* tetragonal Ca$_2$GeO$_4$ (calcium orthogermanate) [P4/ncc, #130], (112) surface plane, from the bulk band edges: ML-HSE06 ionization energy 6.10 eV
* monoclinic Mn$_3$Se$_2$S [Cc, #9], Se interstitial (Se$_\text{i}$): ML-HSE06 (remark: further charges may be stable) (1+/0) charge transition level above the VBM 0.41 eV
* cubic Ti$_3$NbC$_4$ [Pm$\bar{3}$m, #221], (110) surface plane: an ML model of the study of adsorption in HSE06 (starting from r2SCAN's structures) E$_{ads}$ of CO (HSE06) -1.47 eV
* cubic ordered Ga$_{0.25}$Sc$_{0.75}$N [P$\bar{4}$3m, #215], Sc vacancy diffusion, ion charge: 3, path: the easiest: ML-r2SCAN on a learned potential's paths diffusion energy barrier 1.67 eV
* non-crystalline ZrO$_2$-Ga$_2$O$_3$ (molar ratio 93.6:6.4): ML-r2SCAN+rVV10 (remark: a learned potential made the glass) E 138 GPa
* amorphous Hf43Si30Y27 oxide: ML-r2SCAN+rVV10 (remark: a learned potential made the glass) mass density 6.24 g/cm3
* triclinic C$_{18}$H$_{10}$Cl$_2$O$_2$ [P$\bar{1}$, #2], (01$\bar{2}$) surface plane: ML-r2SCAN+rVV10 ionization energy 5.63 eV
* β-Al$_{1.25}$In$_{0.5}$Ga$_{0.25}$O$_3$/β-Al$_{0.5}$In$_{0.25}$Ga$_{1.25}$O$_3$ heterojunction, coherently strained to ($\bar{2}$01)-oriented β-Al$_{0.75}$Ga$_{1.25}$O$_3$: an ML model of a dielectric-dependent hybrid with spin–orbit coupling (remark: this method failed a lab check) valence band offset ΔE$_v$ (positive if lower in the second layer) -0.03 eV